# A fitted model's guesses for materials that may not exist (not simulated directly)

ML-r2SCAN gives SrLaCuTe₂Se in P3̄m1, no. 164 (remark: without LO-TO splitting) an ω_max(Γ) of 171 cm^-1.
ML-r²SCANh predicts that Ca₂LaTaO₆ in C2/m, no. 12 (remark: without LO-TO splitting) has an ω_max(Γ) of 786 cm^-1.
ML-r2SCAN predicts that RhGeS in P2₁, no. 4 (remark: without LO-TO splitting) has an ω_max(Γ) of 405 cm^-1.
ML-r2SCAN predicts that Cu₂MnSiS₄ in I4̄2m, no. 121 (remark: without LO-TO splitting) has an ω_max(Γ) of 494 cm^-1.
ML-r2SCAN gives SrBO(AsO₄) in P1̄, no. 2 (remark: without LO-TO splitting) an ω_max(Γ) of 1126 cm^-1.
ML-r2SCAN gives Rb2Mo3O9(SeO3) in P-1 (remark: without LO-TO splitting) an ω_max(Γ) of 977 cm^-1.
ML-r2SCAN predicts that Ca₄P₂O₉ in P6₃/m, no. 176 (remark: without LO-TO splitting) has an ω_max(Γ) of 1112 cm^-1.
ML-r²SCAN+rVV10 predicts that Ca₃O₂S in P3̄m1, no. 164 (remark: without LO-TO splitting) has an ω_max(Γ) of 465 cm^-1.
ML-r²SCAN+U predicts that Ni2Se2O7 in Fd-3m (remark: without LO-TO splitting) has an ω_max(Γ) of 794 cm^-1.
ML-r2SCAN gives TaNb₂As₃O₁₅ in Pbca, no. 61 (remark: without LO-TO splitting) an ω_max(Γ) of 1069 cm^-1.
ML-r²SCAN+rVV10 gives C₂S₅ in P2₁2₁2₁, no. 19 (remark: without LO-TO splitting) an ω_max(Γ) of 1118 cm^-1.
ML-PBE0 predicts that LaHfNbO₆ in P312, no. 149 (remark: without LO-TO splitting) has an ω_max(Γ) of 731 cm^-1.